{"formula": "Co2Ni6Cu2H5", "sg": "R-3m", "case": "(01-12) facet", "xc": "ML-r2SCAN meta-GGA", "work function Φ [eV]": 4.73}
{"formula": "Y3CoSi2", "sg": "Pnma", "case": "(201) facet", "xc": "ML-r2SCAN meta-GGA", "work function Φ [eV]": 3.44}
{"formula": "V2BO", "sg": "I4_1/amd", "case": "(102) facet", "xc": "ML-r2SCAN meta-GGA", "work function Φ [eV]": 3.82}
{"formula": "SrGa5", "sg": "P6/mmm", "case": "(11-21) facet", "xc": "ML-r2SCAN meta-GGA", "work function Φ [eV]": 3.80}